crystal; functional; remark; electron barrier [eV]
body-centered cubic Nb(110) on top of hexagonal MoTe₂(0001); ML-r2SCAN+rVV10 with HSE06 band edges; this method failed a lab check; 0.4